Estimates, from a fitted model

ML-estimated band gap energy [eV]:
Ti6Tl5LiSe27 0.94
MgGeAsP (Cc) 1.82
GaN0.91As0.09 (P6_3mc) 2.52
Ga0.83Sb1.17Te0.3 0.45
InSI (P4/nmm) 2.63
SrSn0.95Ge0.05O3 4.23
CsNiBr2.3Cl0.7 2.71
Ba0.6Sr2.4Bi1.06N0.97O0.05 (Pm-3m) 0.87
Cu0.88Tl0.005Ag0.095InTe2 0.97
MgGa0.9In0.1AlTe4 1.89
Gd0.2Tb1.8S3 (Pnma) 2.35
Br0.1Cl5.9Cs2Sn 4.56
Nd3MoO6Cl3 3.13
SrNdTe4 0.77
Li0.8Zn0.06Ge1.94Ga0.2N3 (Cmc2_1) 3.67
NaInGeS4 2.98
TlSb5O8 2.78
Ga1.92Al0.08Te3 1.16
Ba1.2Ca0.8CdWO6 3.49
BaCuPdSe 1.59
TmSBO2 4.03
NaIr(TeO4)2 1.83
Na2Ga2SnS4.8Se1.2 2.65
BaRbF3 (Pm-3m) 9.86
Rb2P1.7As0.3H2Se7 2.21
Tl3VTe0.1S3.9 (I-43m) 1.70
Rb4Na9(SbSe3)4 2.08
CsY(TeO3)2 3.64
As0.42P0.58 0.22
Li0.9Na0.1CuSbO4 (Cmc21) 2.71
Be0.54Cd0.46Se 2.99
Zn0.21Cd0.79S (P6_3mc) 2.62